Approximate values from a learned model for possibly hypothetical materials (not first-principles results).

When ML ZrNCl supported on ZrSiS is calculated with ML-r2SCAN+rVV10, the unrelaxed work of separation is 0.24 J/m².
When amorphous Se<sub>0.7</sub>S<sub>0.12</sub>Ga<sub>0.1</sub>As<sub>0.08</sub> is calculated with ML-r2SCAN+D3 (remark: a learned potential made the glass), the predicted gap without tail states is 1.42 eV.
We ran ML-RPBE on a (211)-oriented surface of tetragonal Be<sub>2</sub>B in I4/mcm and found that its adsorption energy of N by RPBE is -1.14 eV.
When R32 Ni<sub>3</sub>S<sub>2</sub> (01-12) deposited on Pnma BiCuS<sub>2</sub> (001) is calculated with ML-r2SCAN+rVV10 with HSE06 band edges (remark: this method failed a lab check), the electron barrier is 0.05 eV.
We ran ML-r2SCAN meta-GGA on triclinic Al<sub>3</sub>Ni<sub>2</sub>Pd<sub>4</sub>Pb<sub>3</sub> in P-1 and found that its predicted band gap is 0.00 eV.
We ran ML-r2SCAN+rVV10 with HSE06 band edges on a film of Pmn2<sub>1</sub> Cu<sub>2</sub>ZnSiS<sub>4</sub> (010) on Immm K<sub>2</sub>PtS<sub>2</sub> (001) and found that its valence offset (film less substrate) is -2.07 eV.
We ran ML-HSE06 hybrid DFT on YMg6Sb2AsP2 in C2/m and found that its predicted band gap is 0.99 eV.
When an I4/mmm Sr<sub>2</sub>TiO<sub>4</sub> (001)/Cm AlGa<sub>3</sub>N<sub>4</sub> (010) [wurtzite (11-20)] junction is calculated with ML-r2SCAN+rVV10 (remark: this method failed a lab check), the work of separation is 1.89 J/m².
We ran ML-r2SCAN meta-GGA on crystalline Pd<sub>3</sub>HfC<sub>4</sub>/a-ZrO<sub>2</sub>, with 7 O/nm² at the interface (remark: a learned potential made the glass; this method failed a lab check) and found that its effective work function is 4.28 eV.
We ran ML-r2SCAN meta-GGA on amorphous La<sub>0.71</sub>Sn<sub>0.17</sub>Ga<sub>0.12</sub>O<sub>x</sub> (remark: a learned potential made the glass) and found that its static dielectric constant is 22.2.
We ran ML-r2SCAN+U on Ba3Mn2V4O14I2 in C2/m and found that its electron effective mass is 12.7 electron masses.
We ran ML-r2SCAN+rVV10 with HSE06 band edges on a film of F-43m GaN (110) on P-3m1 Pd<sub>3</sub>P<sub>2</sub>S<sub>8</sub> (0001) and found that its valence offset (film less substrate) is 0.98 eV.
When amorphous Sb70Li21Ti9 oxide is calculated with ML-r2SCAN meta-GGA (remark: a learned potential made the glass), the formation energy is -2.03 eV/atom.
We ran an ML model of a learned potential on amorphous silicon titanium oxynitride (Si<sub>0.68</sub>Ti<sub>0.32</sub>O<sub>1.357</sub>N<sub>0.429</sub>) and found that its density is 2.89 g/cm³.
We ran ML-r2SCAN+rVV10 with HSE06 band edges on a film of R-3m AgScO<sub>2</sub> (01-12) on Pnma SnS (100) and found that its valence offset (film less substrate) is -1.67 eV.
When triclinic CsAl<sub>5</sub>Si<sub>2</sub>As<sub>6</sub>P<sub>2</sub> in P-1 is calculated with ML-r2SCAN meta-GGA, the static dielectric constant is 10.9.
We ran ML-r2SCAN meta-GGA on tetragonal TaPd<sub>6</sub>Ga in P4/mmm and found that its predicted band gap is 0.00 eV.
We ran ML-r2SCAN meta-GGA on hexagonal Cu<sub>6</sub>GaSi in P-6m2 and found that its formation energy is -0.06 eV per atom.
We ran ML-r2SCANh on cubic ZrMo<sub>2</sub>O<sub>8</sub> in P2<sub>1</sub>3 (remark: without LO-TO splitting) and found that its highest zone-center phonon is 1047 cm⁻¹.
When amorphous Ge<sub>0.9</sub>Sr<sub>0.1</sub>O<sub>x</sub> is calculated with ML-HSE06 hybrid DFT (remark: a learned potential made the glass), the predicted gap with tail states is 4.54 eV.
We ran ML-HSE06 hybrid DFT on amorphous silicon magnesium oxynitride (Si<sub>0.59</sub>Mg<sub>0.41</sub>O<sub>0.862</sub>N<sub>0.485</sub>) (remark: a learned potential made the glass) and found that its predicted gap with tail states is 4.20 eV.
We ran ML-r2SCAN meta-GGA on hexagonal HfGa<sub>5</sub> in P-62m and found that its bulk modulus is 92 GPa.
When C18H20N8O2Pt in P-1 is calculated with ML-r2SCAN+rVV10, the hole mass is 7.7 m_e.
We ran ML-r2SCAN meta-GGA on orthorhombic Rb<sub>2</sub>Na<sub>14</sub>Zr<sub>3</sub>O<sub>14</sub> in Immm and found that its predicted band gap is 3.08 eV.
We ran ML-r2SCAN+rVV10 on a V<sub>Np</sub><sup>0</sup> center in tetragonal Rb<sub>2</sub>NpS<sub>4</sub> in I4/mmm (Np-rich) and found that its formation energy is 7.54 eV.
When P63mc GaN(10-10) on Fm-3m SnTe(111) is calculated with ML-r2SCAN+rVV10 with HSE06 band edges, the valence offset (film less substrate) is -2.29 eV.
When monoclinic K<sub>3</sub>Ca<sub>6</sub>NpTe<sub>9</sub>S in C2 is calculated with ML-r2SCAN+rVV10, the hole mass is 2.70 m_e.
We ran ML-r2SCAN meta-GGA on Al2SnO4 in Cm and found that its predicted band gap is 3.32 eV.
When monoclinic K<sub>2</sub>BiAcTe<sub>4</sub> in P2/m is calculated with ML-r2SCAN+rVV10, the hole mass is 1.17 m_e.
We ran ML-r2SCAN meta-GGA on CuB2S3O13 in Pnma and found that its electronic permittivity is 2.69.
We ran ML-evGW0 on rhombohedral BaGeF<sub>6</sub> in R-3m and found that its predicted band gap is 11.21 eV.
We ran ML-r2SCAN meta-GGA on BaLi2TaAsO3 in Pmc21 and found that its electronic permittivity is 4.62.